ML estimates for possibly hypothetical materials (not first-principles results)

melt-quenched amorphous Zr64Ir21Al15; ML-r2SCAN meta-GGA (remark: a learned potential made the glass; the modulus is about 15% above a fully relaxed glass's); Young's modulus 95 GPa
glassy Mg52P36N12 (2.530 g/cc); ML-r²SCAN+rVV10 (remark: a learned potential made the glass); Young's modulus 93 GPa
amorphous Cr51Sn23Ti15Ga11 oxide; ML-r²SCAN+rVV10 (remark: a learned potential made the glass); Young's modulus 68 GPa
glassy 78.6Sc2O3-14.3SiO2-7.1GeO2 (mol%); ML-r²SCAN+rVV10 (remark: a learned potential made the glass); Young's modulus 131 GPa
glassy 72ZnO-22.2TiO2-5.8Ga2O3 (mol%); ML-r²SCAN+rVV10 (remark: a learned potential made the glass); Young's modulus 97 GPa
glassy Si49In51; ML-r²SCAN+rVV10 (remark: a learned potential made the glass); Young's modulus 59 GPa
glassy Ta3P88Te9; ML-r²SCAN+rVV10 (remark: a learned potential made the glass); Young's modulus 33.5 GPa
glassy 87ZnO-13SiO2 (mol%); ML-r²SCAN+rVV10 (remark: a learned potential made the glass); Young's modulus 86 GPa
amorphous Si50Al35B15 oxynitride with 13% N; ML-r²SCAN+rVV10 (remark: a learned potential made the glass); Young's modulus 95 GPa
glassy Si40S49Se11; ML-r²SCAN+rVV10 (remark: a learned potential made the glass); Young's modulus 17.4 GPa
amorphous Sb16Si32Se25Te27; ML-r²SCAN+rVV10 (remark: a learned potential made the glass); Young's modulus 22.3 GPa
glassy 49.4ZrO2-35.6TiO2-10.9Bi2O3-4Ta2O5 (mol%); ML-r²SCAN+rVV10 (remark: a learned potential made the glass); Young's modulus 108 GPa
glassy Ge15Te76Se9; ML-r²SCAN+rVV10 (remark: a learned potential made the glass); Young's modulus 18.6 GPa
amorphous Nb75Ti17Sc8 oxide; ML-r²SCAN+rVV10 (remark: a learned potential made the glass); Young's modulus 78 GPa
amorphous Mg42Al28Ta18Au12 oxide; ML-r²SCAN+rVV10 (remark: a learned potential made the glass); Young's modulus 118 GPa
glassy Si64N36 (1.854 g/cc); ML-r²SCAN+rVV10 (remark: a learned potential made the glass); Young's modulus 85 GPa
glassy Ta0.46La0.43Zr0.11O1.093N0.615; ML-r²SCAN+rVV10 (remark: a learned potential made the glass); Young's modulus 100 GPa
glassy 75.4Al2O3-24.6ZrO2 (mol%); ML-r²SCAN+rVV10 (remark: a learned potential made the glass); Young's modulus 157 GPa
glassy 34.1In2O3-17.4Al2O3-25.8SnO2-22.7ZnO (mol%); ML-r²SCAN+rVV10 (remark: a learned potential made the glass); Young's modulus 116 GPa
glassy Si0.45Nb0.33Al0.22O0.822N0.822; ML-r²SCAN+rVV10 (remark: a learned potential made the glass); Young's modulus 147 GPa
glassy 50.4Al2O3-49.6PbO (mol%); ML-r²SCAN+rVV10 (remark: a learned potential made the glass); Young's modulus 70 GPa
glassy 55SnO2-41ZnO-4ZrO2 (mol%); ML-r²SCAN+rVV10 (remark: a learned potential made the glass); Young's modulus 119 GPa
glassy 63.7TiO2-26.4WO3-9.9Y2O3 (mol%); ML-r²SCAN+rVV10 (remark: a learned potential made the glass); Young's modulus 90 GPa
glassy 52.6GeO2-14.3In2O3-19.4ZnO-13.7WO3 (mol%); ML-r²SCAN+rVV10 (remark: a learned potential made the glass); Young's modulus 73 GPa